* interface between Co(0001) and BaF2(111) (fluorite structure): ML-r2SCAN+rVV10 interfacial distance 2.3 Å
* interface between Pt3Sn(111) and CaF2(110) (fluorite structure): ML-r2SCAN+rVV10 interfacial distance 2.6 Å
* Al(001) on SiO2(001) (α-cristobalite structure): ML-r2SCAN+rVV10 interfacial distance 1.3 Å
* interface between Ta(110) and CaMoO4(001) (scheelite structure): ML-r2SCAN+rVV10 interfacial distance 1.4 Å
* interface between Al3Sc(111) and LaAlO3(11−20) (rhombohedral perovskite structure): ML-r2SCAN+rVV10 interfacial distance 1.8 Å
* interface between Pb(111) and SiO2(101) (α-cristobalite structure): ML-r2SCAN+rVV10 interfacial distance 3.1 Å
* interface between Co(0001) and Al-terminated Ti3AlC2(0001) (312 MAX structure): ML-r2SCAN+rVV10 interfacial distance 2.0 Å
* interface between Cu(111) and BP(110) (zinc blende structure): ML-r2SCAN+rVV10 interfacial distance 1.9 Å
* interface between Bi(0001) and NbB(111) (CrB structure): ML-r2SCAN+rVV10 interfacial distance 2.2 Å
* Sc(0001) on Ta-ended TaN(0001) (tungsten carbide structure): ML-r2SCAN+rVV10 interfacial distance 2.6 Å
* CuAu(101) on SiC(110) (zinc blende structure): ML-r2SCAN+rVV10 interfacial distance 2.0 Å
* interface between Be(0001) and NbC(110) (rock salt structure): ML-r2SCAN+rVV10 interfacial distance 1.9 Å
* interface between Nb(110) and WB(112) (α-MoB structure): ML-r2SCAN+rVV10 interfacial distance 1.7 Å
* interface between Au(001) and La2SiO5(−101) (X1 oxyorthosilicate structure): ML-r2SCAN+rVV10 interfacial distance 2.1 Å
* interface between TiN(001) and WO3(−101) (monoclinic tungsten trioxide structure): ML-r2SCAN+rVV10 interfacial distance 1.9 Å
* interface between Pt(001) and YAlO3(100) (orthorhombic perovskite structure): ML-r2SCAN+rVV10 interfacial distance 1.9 Å